Surrogate-model predictions

We ran estimated r2SCAN+rVV10 on a tetragonal CuAl₂(211)/MAX-phase Zr₂InN(0001) junction and found that its W_sep is 3.66 J m⁻².
We ran estimated r2SCAN+rVV10 on a CrB-type NiB(111)/tetragonal ZrO₂(001) junction (remark: this method failed a lab check: work of separation) and found that its W_sep is 0.84 J m⁻².
When a tetragonal Ba₂Nb₅O₉(001)/rhombohedral PdCoO₂(01-12) junction is calculated with estimated r2SCAN+rVV10, the W_sep is 1.83 J m⁻².
When an anti-ThCr2Si2-type Gd₂BiO₂(001)/trigonal AgScSe₂(10-14) junction is calculated with estimated r2SCAN+rVV10 (remark: this method failed a lab check: work of separation), the W_sep is 2.11 J m⁻².
We ran estimated r2SCAN+rVV10 on P4/mmm MnGa(001) on P-4m2 HgCdTe2(100) [zincblende (110)] (remark: this method failed a lab check: work of separation) and found that its W_sep is 1.74 J m⁻².
We ran estimated r2SCAN+rVV10 on I4/mmm Ba4As2O(101) on Fm-3m K2S(111) and found that its W_sep is 0.51 J m⁻².
When Fm-3m La(100) on P63/mmc Hf(10-10) is calculated with estimated r2SCAN+rVV10, the W_sep is 2.61 J m⁻².
We ran estimated r2SCAN+rVV10 on a tetragonal Hf₂Ge(211)/trigonal CaZn₂As₂(0001) junction (remark: this method failed a lab check: work of separation) and found that its W_sep is 1.82 J m⁻².
When a fcc Au(100)/L12 HfIr₃(111) junction is calculated with estimated r2SCAN+rVV10, the W_sep is 3.45 J m⁻².
When a bcc V(100)/cubic YIr₂(110) junction is calculated with estimated r2SCAN+rVV10, the W_sep is 5.07 J m⁻².
We ran estimated r2SCAN+rVV10 on a perovskite CaSnO₃(001)/hexagonal MoS₂(0001) junction and found that its W_sep is 0.4 J m⁻².
When P4/mmm CoPt(101) on Fm-3m KBr(100) is calculated with estimated r2SCAN+rVV10 (remark: this method failed a lab check: work of separation), the W_sep is 0.49 J m⁻².